Estimates from a network trained on simulations for known or invented materials (not calculations)

Formula; Symmetry; Case; Functional; Remark; Transition level above valence band (+1/0) [eV]
Ba2Y2O5; C2/m; Zr on Y's site; ML-DFT-HSE06; further charges may be stable; 4.35
YMnCo4O9; Pbcn; Ni(Co); ML-r2SCAN with HSE06 band edges; further charges may be stable; 1.03